Estimates, from a fitted model

# ML-estimated refraction index; ML-estimated energy of formation [eV/atom]; ML-estimated heat conductivity [W/(m K)]; ML-estimated Debye temperature [K]; ML-estimated atomic volume Ω [Å³]
K2BH4O4F [P4/nmm]: 1.4, -1.89, 1.2, 386, 11.19
N2Se0.6Te0.4O4: 1.8, -0.31, 1.6, 218, 14.98
MgCdP2O7: 1.7, -2.55, 2.8, 493, 11.56
SnH8Br6N2: 1.8, -0.61, 1.1, 175, 17.50
Mg2Na2Cr3O12: 1.9, -2.12, 3.1, 440, 13.08
Rb3Y0.97Tb0.03F6: 1.4, -3.55, 1.4, 239, 20.9
Na5ZnHO4: 1.6, -1.58, 2.6, 382, 13.30
Gd0.6Pr0.4H0.92Br2: 2.0, -1.79, 1.5, 188, 24.4
Y3Nd5O12: 2.0, -3.81, 3.7, 404, 15.74
Ba0.3Sr0.7F2: 1.4, -4.21, 3.4, 337, 17.25
CaTiSi2O7: 1.8, -3.26, 3.4, 636, 11.70
Fe3C2F11: 1.4, -2.15, 1.8, 333, 12.79
Fe2K2O12Se3: 1.8, -1.33, 2.6, 315, 14.86
Cs2Mg2Cr3Se12: 2.7, -0.82, 0.79, 162, 28.7
GaC3N4: 1.8, 0.30, 8, 323, 14.86
Zn2Cu(PO4)2: 1.7, -2.13, 3.0, 427, 11.57
MgScSiO4(OH) [P2_1/c]: 1.7, -3.07, 4.3, 692, 10.13
Mg3Sc2Ge3S12: 2.4, -1.27, 1.7, 347, 21.1
K3NaFeF6 [R-3c]: 1.4, -2.86, 1.3, 343, 15.71
TiS1.98Te0.02: 4.0, -1.43, 4.8, 327, 19.33
KAgGe2N2: 2.5, -0.09, 3.4, 304, 18.64
MgTeH2O5: 1.7, -1.63, 3.8, 495, 9.87
Ni5Ga3O9F: 2.0, -1.76, 6.3, 544, 9.96
FeGe3NaO8: 1.8, -1.92, 3.5, 432, 12.48
Rb3NdF6: 1.4, -3.50, 1.2, 221, 21.4
Zr2N2O [Cmc2_1]: 2.7, -2.40, 7.7, 527, 12.47
K2Mo3P4O20: 1.9, -2.28, 2.7, 397, 13.78
Zn3Ga2Si6O18: 1.6, -2.73, 4.8, 573, 12.26
Na3GaO3: 1.6, -1.96, 3.3, 424, 13.70
K12ZnCd3SiP8: 2.6, -0.52, 1.0, 228, 30.2
Na2CuBr4: 1.8, -1.26, 1.0, 156, 27.3
Ca4V2O9: 1.9, -3.08, 3.7, 480, 13.88